Estimates from a network trained on simulations for real and hypothetical materials (not calculations).

compound	space group	system	functional	result
RhGeTe3	R-3	at 300 K	ML-r2SCAN	percentage of lattice thermal conductivity from wave-like tunnelling 0.7
BaV2O6	Pbam	-	ML-r2SCAN	electron polaron mass 6.7 mₑ
Co2InSi2	R-3c	-	ML-r2SCAN	absorption cross section per unit volume of a small sphere in water from 700 to 1350 nm 6.23 μm²/μm³
Sr2Fe intermetallic	Fm-3m, #225	(331) slab	ML-r2SCAN	isotropic surface stress f (tensile positive) 0.35 N/m
Ca2Ti2IrPtPb4O12	Pm, #6	at 300 K	ML-r²SCAN+U	polycrystalline lattice thermal conductivity (100 nm grain size) 1.48 W/m-K
holmium cobalt magnesium germanide Ho3CoMg3Ge2	P-62m, #189	-	ML-r2SCAN	λ × ρ0 57.8 ×10⁻¹⁶ Ω m²
Sr10(PO4)6Te	P-3, #147	-	ML-r2SCAN	conduction-band density-of-states effective mass 0.91 mₑ
Cu3PSe2S2	Pmn2_1, #31	-	ML-DD-r²SCANH with spin-orbit coupling	Eg^dir − Eg (DD-r2SCANH) 0.016 eV